compound & space group & functional & remark & result \\
\hline
AlAs$_{0.5}$P$_{0.5}$–In$_{0.8125}$Al$_{0.1875}$As heterointerface, coherently strained to (001)-oriented AlP$_{0.8125}$Sb$_{0.1875}$ & - & ML-HSE06 with spin–orbit coupling & this method failed a lab check & hole barrier from the first layer into the second -0.98 eV \\
amorphous Al54Mg33Ta13 oxide & - & ML-r2SCAN meta-GGA & a learned potential made the glass & formation energy -3.03 eV/atom \\
ErKTe$_4$ & P4/nbm & ML-HSE06 hybrid DFT & 4f levels left out & estimated band gap 0.68 eV \\
Pt(001)–orthorhombic perovskite-type LaInO$_3$(001) interface & - & ML-r2SCAN+rVV10 with HSE06 band edges & - & electron barrier 2.11 eV \\